Rough figures, taken from calculations and perturbed at random

Calculations on C(i) in charge state 0 in zinc-blende GaP with approximate r2SCAN yield a long-range migration barrier (in all three dimensions) of 0.6 eV.